amorphous Hf81Ir10Al9 oxide by ML-r2SCAN+rVV10 (remark: a learned potential made the glass) => E_form -3.47 eV/atom
Ba5LuGa5As2 [P6_3mc], (21-30) surface plane by ML-r2SCAN => surface energy per unit area 0.64 J/m2
RbCu5S3 [Pmma] by ML-r2SCAN+rVV10 => modulus of elasticity in shear 19.5 GPa
Sc3Cu2 [I4/mmm] by ML-r2SCAN => intraband plasma frequency 3.54 eV